Estimates from a network trained on simulations (not first-principles results)

When Ba2H3Cl (P-3m1) is calculated with ML-r2SCAN, the static dielectric constant is 10.7.
We ran ML-r2SCAN+rVV10 with HSE06 band edges on a film of nickel antimonide (10$\bar{1}$0) on strontium selenide (100) (remark: this method failed a lab check) and found that its Schottky barrier Φ$_n$ is 1.91 eV.
We ran ML-r2SCAN on Ba$_3$Sr$_2$Ca$_5$S$_{10}$ (P$\bar{3}$m1, No. 164) and found that its lattice contribution to the thermal conductivity at 300 K (directional average, single isotope per element, r2SCAN + BTE) is 4.4 W/(m·K).
When Ir$_2$InSn (P$\bar{6}$m2, No. 187) is calculated with ML-r2SCAN, the bulk modulus B$_0$ is 165 GPa.
When CaZn$_{15}$Si$_8$O$_{32}$ (P1, No. 1) is calculated with ML-r2SCAN (remark: without LO-TO splitting), the top zone-centre optical mode is 999 cm⁻¹.
We ran ML-r2SCAN on In$_3$Ge$_4$ (Imma, No. 74) and found that its ħω_p is 5.18 eV.
We ran ML-r2SCAN+rVV10 with HSE06 band edges on 1L platinum ditelluride on a cadmium(10$\bar{1}$0) electrode (remark: this method failed a lab check) and found that its Schottky barrier Φ$_n$ is 0.66 eV.
We ran ML-r2SCAN+rVV10 on a-Se-Te-Ge-Sb (26 at.% Te, 16 at.% Ge and 10 at.% Sb, balance Se) (remark: a learned potential made the glass) and found that its formation energy is -0.09 eV/atom.
We ran ML-r2SCAN on Cd$_7$SiHg$_4$Te$_{12}$ (Cc, No. 9) (temperature: 300) and found that its lattice contribution to the thermal conductivity at 300 K (directional average, single isotope per element, r2SCAN + BTE) is 0.44 W/(m·K).
When Pd$_3$Se$_2$ (Amm2, No. 38) is calculated with ML-vdW-DF3-opt2, the enthalpy of formation is -0.27 eV/atom.
We ran ML-r2SCAN with HSE06 band edges on NiZn/3C-SiC(110) (remark: this method failed a lab check) and found that its Schottky barrier Φ$_n$ is 0.66 eV.
We ran an ML model of a dielectric-dependent hybrid + spin-orbit coupling on the β-(In$_{0.125}$Ga$_{0.875}$)$_2$O$_3$–β-Al$_{1.25}$In$_{0.5}$Ga$_{0.25}$O$_3$ heterointerface, strained to β-Al$_{0.25}$Ga$_{1.75}$O$_3$ (010) (remark: this method failed a lab check) and found that its conduction band discontinuity ΔE$_c$ (positive if higher in β-Al$_{1.25}$In$_{0.5}$Ga$_{0.25}$O$_3$) is 0.63 eV.
We ran ML-r2SCAN+rVV10 on a-Hf-Si-Mg-O (cation ratio Hf:Si:Mg = 75:13:12) (remark: a learned potential made the glass) and found that its mass density is 8.05 g/cm³.
We ran ML-r2SCAN+rVV10 on Cs4MgP2 (R-3m) and found that its effective hole mass is 2.11 m_0.
We ran ML-r2SCAN+rVV10 on SrCuVS$_4$ (I$\bar{4}$, No. 82) and found that its effective hole mass is 2.11 m_0.
We ran ML-r2SCAN+rVV10 with HSE06 band edges on 1L α-In$_2$Se$_3$ (octahedral indium down) on a titanium nitride (110) electrode (remark: this method failed a lab check) and found that its Schottky barrier Φ$_n$ is -0.15 eV.